1. Sn₃O₃N₂(010) slab in Pbam, from the bulk band edges: ML-r2SCAN meta-GGA IP 6.71 eV
2. Ag₂SiTe₃(010) slab in Cc, from the bulk band edges: ML-r2SCAN+rVV10 IP 5.11 eV
3. LiAlSi₃O₈(011̄) slab in P1̄, from the bulk band edges: ML-HSE06 hybrid DFT IP 9.17 eV
4. Pd(MoO₄)₂(110) slab in C2/m, from the bulk band edges: ML-HSE06 hybrid DFT IP 9.68 eV
5. CrTe(MnO₄)₂(010) slab in P2₁/m, from the bulk band edges: ML-HSE06 hybrid DFT IP 7.92 eV
6. Nb2O5 in C2/c, (110) surface, from the bulk band edges: ML-HSE06 hybrid DFT IP 7.76 eV
7. V₂FeC₃O₈(011) slab in P2₁2₁2₁, from the bulk band edges: ML-r2SCAN+U IP 4.90 eV
8. C₄H₈K₂P₄NiO₁₀(011) slab in P2₁/c, from the bulk band edges: ML-r2SCAN+U+rVV10 IP 5.82 eV
9. BiIrSbO6 in P-31c, (0001) surface, from the bulk band edges: ML-HSE06 hybrid DFT IP 4.91 eV
10. Sr2SnO3 in Immm, (101) surface, from the bulk band edges: ML-r2SCAN meta-GGA IP 3.24 eV
11. SnGe₂O₆(111̄) slab in C2/c, from the bulk band edges: ML-HSE06 hybrid DFT IP 9.75 eV
12. Sr₃Sc₂Se₆(010) slab in C2/c, from the bulk band edges: ML-HSE06 hybrid DFT IP 4.48 eV
13. BeGeSbP in I212121, (001) surface, from the bulk band edges: ML-r2SCAN meta-GGA IP 4.95 eV
14. InLuO3 in Pnma, (121) surface, from the bulk band edges: ML-r2SCAN meta-GGA IP 6.78 eV
15. Zn2PtO4 in Cmmm, (001) surface, from the bulk band edges: ML-r2SCAN meta-GGA IP 5.59 eV
16. ordered Al₀.₇₅In₀.₂₅P(102̄) slab in Cc, from the bulk band edges: ML-r2SCAN meta-GGA IP 5.77 eV
17. MgSc₄Al₆O₁₆(101) slab in C2/m, from the bulk band edges: ML-HSE06 hybrid DFT IP 7.91 eV
18. La₂B₆SeS₃O₈(101̄) slab in P2₁, from the bulk band edges: ML-r2SCAN+rVV10 IP 6.14 eV
19. Zn₂ZrO₄(111) slab in Cmmm, from the bulk band edges: ML-r2SCAN meta-GGA IP 6.15 eV
20. KSbClF₃(001) slab in I4̄2m, from the bulk band edges: ML-r2SCAN meta-GGA IP 7.08 eV
21. Y₂Sc₄O₉(213̄0) slab in P6₃cm, from the bulk band edges: ML-r2SCAN meta-GGA IP 5.62 eV
22. Be(NO₃)₂(100) slab in Pa3̄, from the bulk band edges: ML-HSE06 hybrid DFT IP 9.90 eV
23. RbNbP₂Se₇(001) slab in C2, from the bulk band edges: ML-r2SCAN meta-GGA IP 4.61 eV
24. Li₂Fe₂SiNiO₇(1̄21) slab in P1̄, from the bulk band edges: ML-HSE06 hybrid DFT IP 6.97 eV
25. Te₆O₁₁Br₂(010) slab in Cmcm, from the bulk band edges: ML-r2SCAN meta-GGA IP 6.95 eV
26. Sr₂ZnTeO₆(111) slab in Fm3̄m, from the bulk band edges: ML-r2SCAN meta-GGA IP 5.16 eV
27. LiTl₃F₆(111) slab in Fm3̄m, from the bulk band edges: ML-HSE06 hybrid DFT IP 7.13 eV
28. AgCuAl2S4 in I-42m, (102) surface, from the bulk band edges: ML-r2SCAN meta-GGA IP 5.51 eV
29. Sm3Au3Sb4 in I-43d, (100) surface, from the bulk band edges: ML-r2SCAN meta-GGA (remark: 4f levels left out) IP 4.54 eV
30. Ra₄Hf₃O₁₀(105) slab in I4/mmm, from the bulk band edges: ML-HSE06 hybrid DFT IP 5.13 eV
31. Si₂Te₃(112̄0) slab in R3̄, from the bulk band edges: ML-HSE06 hybrid DFT IP 5.72 eV
32. Sb₂OS₂(0001) slab in R3̄m, from the bulk band edges: ML-r2SCAN+rVV10 IP 5.66 eV